# ML estimates for known or invented materials (not calculations)

In<sub>4</sub>Si<sub>6</sub>Sr (P-6) by ML-r2SCAN meta-GGA → reflectivity at 550 nm 55.8 %
BaCa<sub>3</sub>P<sub>6</sub>Ru<sub>8</sub>Sb<sub>2</sub> (P4/nmm) by ML-r²SCAN+rVV10 → reflectivity at 550 nm 45.1 %
Os<sub>3</sub>Sb (Fm-3m) by ML-r2SCAN meta-GGA → reflectivity at 550 nm 58.9 %
Pd<sub>9</sub>SnTa<sub>2</sub> (I4/mmm) by ML-r2SCAN meta-GGA → reflectivity at 550 nm 55.7 %
Ag<sub>2</sub>GeSn<sub>7</sub> (P3m1) by ML-r2SCAN meta-GGA → reflectivity at 550 nm 64.3 %
AsIr<sub>3</sub>Mg<sub>2</sub> (P-3m1) by ML-r2SCAN meta-GGA → reflectivity at 550 nm 51.5 %
Be<sub>2</sub>Ir<sub>3</sub>La<sub>6</sub>Sn (Imm2) by ML-r2SCAN meta-GGA → reflectivity at 550 nm 48.0 %
Mn<sub>2</sub>Pd<sub>8</sub>Ta (C2/m) by ML-r2SCAN meta-GGA → reflectivity at 550 nm 59.0 %
AgAlLa<sub>3</sub>Ru<sub>3</sub>S (Cmcm) by ML-r2SCAN meta-GGA → reflectivity at 550 nm 51.3 %
Hf<sub>3</sub>SnZr<sub>2</sub> (Cmmm) by ML-r2SCAN meta-GGA → reflectivity at 550 nm 53.3 %
AuGaSrTa<sub>3</sub> (Pmma) by ML-r2SCAN meta-GGA → reflectivity at 550 nm 50.4 %
CuGa<sub>4</sub>Mg<sub>7</sub>Sn<sub>4</sub> (Imm2) by ML-r2SCAN meta-GGA → reflectivity at 550 nm 66.5 %
CaGaPt<sub>4</sub>Ti<sub>3</sub>Y (P-4m2) by ML-r2SCAN meta-GGA → reflectivity at 550 nm 49.7 %
GaZn<sub>15</sub> (P-6m2) by ML-r2SCAN meta-GGA → reflectivity at 550 nm 79.6 %
CoMo<sub>6</sub>Re (P-6m2) by ML-r2SCAN meta-GGA → reflectivity at 550 nm 61.1 %
Y3Zr2Sc3Sn4C3 (P-3m1) by ML-r2SCAN meta-GGA → reflectivity at 550 nm 49.6 %